At the ML-r2SCAN+rVV10 level, the (01-12) facet of trigonal Mg2SeS [P3m1] shows a VBM depth below vacuum of 6.40 eV.
At the ML-DFT-r2SCAN level, the (101) surface of Li2ZnF4 [Pnma] shows a VBM depth below vacuum of 7.83 eV.